About these data: all values are estimated by a machine-learned model of the named method and are neither calculated nor measured. Some random noise has been added.

At the surrogate hybrid DFT (HSE06) level, the E_bind (neutral defects, positive means attraction) for the (Zr_i + Na_i) complex in zincblende Si0.5Ge0.5 (alloy in an ordered configuration) is 1.2 eV.
Based on surrogate hybrid DFT (HSE06), the capture energy (drop in energy on adding one neutral interstitial to the neutral cluster) for diamond-cubic Ge (Fd-3m) containing F at an interstitial site attached to the vacancy-centred As3V cluster is estimated at about 1.9 eV.
The short answer is that the surrogate hybrid DFT (HSE06) interstitial-to-cluster binding energy for the complex formed when one O atom in an interstitial position joins the Be4V complex in diamond-cubic Ge (remark: all defects neutral) is 4.1 eV.
If surrogate hybrid DFT (HSE06) is used for B_{Si}–Ag_{i} in zinc blende Si0.5Ge0.5 (ordered alloy phase), the resulting E_bind (neutral pair from neutral constituents, > 0 is attractive) is 1.1 eV.
Here the binding energy (energy released on pairing) for neutral defects for substitutional Ru adjacent to substitutional Li (Ru(Ge)–Li(Ge)) in diamond-cubic Ge is given by surrogate hybrid DFT (HSE06) as 1.69 eV.
Note that the surrogate hybrid DFT (HSE06) interstitial detachment energy (cost of moving the added interstitial far from the cluster, all species neutral) for a monovacancy with four S substituted in its first shell in Ge (germanium) with the Cu interstitial attached is 1.85 eV.
For the pair binding energy (neutral defects, positive means attraction) for the $\mathrm{Be_{Ge}}$–$\mathrm{Re_{Ge}}$ center in Ge, the surrogate hybrid DFT (HSE06) value is about 0.1 eV.
Using surrogate hybrid DFT (HSE06), we find that the total binding energy (neutral cluster relative to all its separate neutral parts, positive if bound) for a vacancy with one N and three Sn on neighbouring lattice sites in diamond-cubic germanium is about 3.18 eV.
Property: binding energy (positive if they attract) (between neutral defects); system: the selenium-lithium pair (Se_Ge–Li_Si) in zinc-blende SiGe (F-43m, no. 216, ordered alloy structure); surrogate hybrid DFT (HSE06) value: 3.1 eV.
Evaluating the stepwise interstitial binding energy for Cl at an interstitial site trapped by the dopant-decorated vacancy Bi3V in diamond-cubic germanium (No. 227) (remark: all defects neutral) with surrogate hybrid DFT (HSE06) gives 1.6 eV.
Method: surrogate hybrid DFT (HSE06); property: association energy (positive = bound) for neutral defects; structure: the Li-S pair (Li_Si–S_i) in zinc-blende Si0.5Ge0.5 (chemically ordered alloy); value: about 2.52 eV.
